Machine-learning estimates, not calculations

Calculations on a film of Fddd TiSi2(010) on R-3m GaGeTe(0001) with ML-estimated r²SCAN+rVV10 (remark: this method failed a lab check: work of separation) yield a work of separation (WoS) of 0.5 J/m2.
With ML-estimated r²SCAN+rVV10, we obtain for a film of Pm-3m TiIr3(110) on R-3m Bi2GeTe4(0001) (remark: this method failed a lab check: work of separation) a work of separation (WoS) of 2.3 J/m2.
Calculations on a film of P-3m1 CaCd2As2(0001) on R-3m TlBiS2(10-11) with ML-estimated r²SCAN+rVV10 yield a work of separation (WoS) of 0.5 J/m2.
With ML-estimated r²SCAN+rVV10, we obtain for a film of Pm-3n W(100) on P-3m1 Nd2O3(01-11) (remark: this method failed a lab check: work of separation) a work of separation (WoS) of 2.1 J/m2.
With ML-estimated r²SCAN+rVV10, we obtain for a film of C2/m Ni3Sn4(001) on Fm-3m Al(111) a work of separation (WoS) of 1.9 J/m2.
Calculations on a film of Fm-3m KBr(110) on P2_1/m HfSe3(10-1) with ML-estimated r²SCAN+rVV10 yield a work of separation (WoS) of 0.3 J/m2.
With ML-estimated r²SCAN+rVV10, we obtain for P-3m1 Ag2F(01-11) on Imm2 Cu2SnTe3(010) a work of separation (WoS) of 0.8 J/m2.
Calculations on a film of Pnma MoO3(100) on Fm-3m Li2Te(110) with ML-estimated r²SCAN+rVV10 yield a work of separation (WoS) of 0.5 J/m2.
Calculations on P63/mmc Mg(10-11) on I41/amd YSi2(101) with ML-estimated r²SCAN+rVV10 yield a work of separation (WoS) of 1.4 J/m2.
With ML-estimated r²SCAN+rVV10, we obtain for Pbca ZnAs(010) on Fm-3m LiBr(110) a work of separation (WoS) of 0.3 J/m2.
Calculations on a film of Pbcn Mo2C(010) on Pnma Fe3C(010) with ML-estimated r²SCAN+rVV10 yield a work of separation (WoS) of 5.3 J/m2.
Calculations on a film of R-3m LiPb(10-11) on Pm-3m TbMg(100) with ML-estimated r²SCAN+rVV10 yield a work of separation (WoS) of 2 J/m2.